Surrogate-model predictions

Q: What does ML-predicted r2SCAN+rVV10 give for Mo-terminated Mo3Si (110) covered by Cu3Au (111) (remark: this method has passed no lab check, and failed one on pairs that react)?
A: The separation work is 3.94 J/m².

Task: estimate the ML-predicted r2SCAN+rVV10 result for a TiS2 (0001)/MgGeP2 (101) stack.
Answer: ideal work of separation (W_sep) 0.67 J/m²

Q: What does ML-predicted r2SCAN+rVV10 give for an ErSb (100)/HoRh (110) stack?
A: The ideal work of separation (W_sep) is 1.76 J/m².

Q: What does ML-predicted r2SCAN+rVV10 give for an YP (100)/RuB2 (110) stack?
A: The ideal work of separation (W_sep) is 1.89 J/m².

Task: estimate the ML-predicted r2SCAN+rVV10 result for a Ta4AlC3 (0001)/SrS (100) stack (remark: this method failed a lab check: work of separation).
Answer: ideal work of separation (W_sep) 1.08 J/m²

Q: What does ML-predicted r2SCAN+rVV10 give for a RuAl (110)/TiC (100) stack?
A: The ideal work of separation (W_sep) is 3.48 J/m².

Q: What does ML-predicted r2SCAN+rVV10 give for a Ba2Nb5O9 (001)/PtSb (10-10) stack?
A: The ideal work of separation (W_sep) is 1.18 J/m².

Q: What does ML-predicted r2SCAN+rVV10 give for a Rh2P (110)/MnF2 (110) stack (remark: this method failed a lab check: work of separation)?
A: The ideal work of separation (W_sep) is 0.61 J/m².

Q: What does ML-predicted r2SCAN+rVV10 give for a WN (0001)/GaSb (111)B stack (remark: this method failed a lab check: work of separation)?
A: The ideal work of separation (W_sep) is 3.04 J/m².

Q: What does ML-predicted r2SCAN+rVV10 give for an InBi (001)/TlBr (100) stack (remark: this method failed a lab check: work of separation)?
A: The ideal work of separation (W_sep) is 0.22 J/m².

Task: estimate the ML-predicted r2SCAN+rVV10 result for I-42d ZnSnP2(110) on P213 ZrOS(110).
Answer: ideal work of separation (W_sep) 1.27 J/m²

Task: estimate the ML-predicted r2SCAN+rVV10 result for a Ni3C (01-12)/CrB (021) stack.
Answer: ideal work of separation (W_sep) 6.16 J/m²

Task: estimate the ML-predicted r2SCAN+rVV10 result for a TaRu (110)/GdSb (100) stack.
Answer: ideal work of separation (W_sep) 2.78 J/m²

Task: estimate the ML-predicted r2SCAN+rVV10 result for α-cristobalite-type SiO2 (001) covered by Sc (0001) (remark: this method failed a lab check: a work of adhesion's change between two substrates).
Answer: separation work 3.24 J/m²

Q: What does ML-predicted r2SCAN+rVV10 give for a Cu6Sn5 (001)/CsBr (110) stack (remark: this method failed a lab check: work of separation)?
A: The ideal work of separation (W_sep) is 0.5 J/m².

Task: estimate the ML-predicted r2SCAN+rVV10 result for a BaO (100)/CdTe (110) stack.
Answer: ideal work of separation (W_sep) 0.49 J/m²

Task: estimate the ML-predicted r2SCAN+rVV10 result for a TaS2 (0001)/KYS2 (0001) stack (remark: this method failed a lab check: work of separation).
Answer: ideal work of separation (W_sep) 0.41 J/m²

Q: What does ML-predicted r2SCAN+rVV10 give for an InGaN2 (010) [wurtzite (10-10)]/BiO2 (100) stack?
A: The ideal work of separation (W_sep) is 1.18 J/m².

Task: estimate the ML-predicted r2SCAN+rVV10 result for a ZrCoBi (110)/GeF2 (011) stack.
Answer: ideal work of separation (W_sep) 1.36 J/m²

Task: estimate the ML-predicted r2SCAN+rVV10 result for Ti2N (110) covered by Pt (111) (remark: this method has passed no lab check, and failed one on pairs that react).
Answer: separation work 4.89 J/m²

Q: What does ML-predicted r2SCAN+rVV10 give for a Pa (101)/Ba2HfS4 (001) stack (remark: this method failed a lab check: work of separation)?
A: The ideal work of separation (W_sep) is 1.2 J/m².

Task: estimate the ML-predicted r2SCAN+rVV10 result for Pm-3n Mo3Si(110) on R-3m PdCoO2(01-12).
Answer: ideal work of separation (W_sep) 3.22 J/m²

Task: estimate the ML-predicted r2SCAN+rVV10 result for SrO (001) covered by CoAl (110) (remark: this method failed a lab check: a work of adhesion's change between two substrates).
Answer: separation work 0.92 J/m²

Q: What does ML-predicted r2SCAN+rVV10 give for an YH2 (110)/SrTl (110) stack?
A: The ideal work of separation (W_sep) is 1.2 J/m².

Q: What does ML-predicted r2SCAN+rVV10 give for a BaAgSb (0001)/BeO (11-20) stack?
A: The ideal work of separation (W_sep) is 0.41 J/m².

Task: estimate the ML-predicted r2SCAN+rVV10 result for Pnma SrSnO3(010) on I-4 Cu2ZnSnSe4(100).
Answer: ideal work of separation (W_sep) 0.46 J/m²

Task: estimate the ML-predicted r2SCAN+rVV10 result for a Zr3Si (100)/tetragonal YSi2 (001) stack.
Answer: ideal work of separation (W_sep) 3.28 J/m²

Q: What does ML-predicted r2SCAN+rVV10 give for a Pd7Se4 (010)/IrO2 (101) stack?
A: The ideal work of separation (W_sep) is 1.62 J/m².

Task: estimate the ML-predicted r2SCAN+rVV10 result for a P (010)/SnO2 (100) stack.
Answer: ideal work of separation (W_sep) 0.34 J/m²

Q: What does ML-predicted r2SCAN+rVV10 give for a Ni3Se2 (10-11)/CdSiAs2 (101) stack (remark: this method failed a lab check: work of separation)?
A: The ideal work of separation (W_sep) is 0.56 J/m².

Task: estimate the ML-predicted r2SCAN+rVV10 result for Sr-terminated SrMoO3 (001) covered by TiAl (101) (remark: this method has passed no lab check, and failed one on pairs that react).
Answer: separation work 1.26 J/m²

Task: estimate the ML-predicted r2SCAN+rVV10 result for an AuZn (100)/MoSi2 (110) stack.
Answer: ideal work of separation (W_sep) 2.7 J/m²